ML estimates for known or invented materials (not simulated directly)

With ML-r²SCAN+U+rVV10, we obtain for manganese platinum fluoride (MnPtF$_{6}$) (No. 148) a mean electron mass of 4.4 m_e.

With ML-DFT-r2SCAN, we obtain for ordered AlBiSe$_{2.25}$S$_{0.75}$ (No. 157) an electronic permittivity by r2SCAN of 8.4.

Calculations on amorphous (Al$_{2}$O$_{3}$)$_{0.692}$(Ta$_{2}$O$_{5}$)$_{0.178}$(PbO)$_{0.131}$ with ML-r²SCAN with HSE06's shift (remark: a learned potential made the glass; this method failed a lab check) yield a predicted Tauc gap of 4.88 eV.

Calculations on Tl$_{4}$Si$_{2}$Ag$_{5}$F$_{15}$ (No. 71) with ML-DFT-HSE06 yield a predicted band gap of 3.25 eV.

With ML-r²SCAN+rVV10, we obtain for amorphous As$_{28}$Te$_{72}$ (at.%) (remark: a learned potential made the glass) a formation energy of 0.13 eV/atom.

Calculations on the C (100) [Fd$\bar{3}$m]/BAs (110) [F$\bar{4}$3m] interface with ML-r²SCAN+rVV10 (remark: this method failed a lab check) yield a work of separation of 3.64 J/m².

Calculations on the NiAs$_{2}$–AlGaN$_{2}$ (0001) interface with ML-DFT-r2SCAN yield an interface energy of 1.69 J/m².

Calculations on VMnCu$_{3}$ intermetallic (No. 189) with ML-DFT-r2SCAN yield a predicted band gap of 0.00 eV.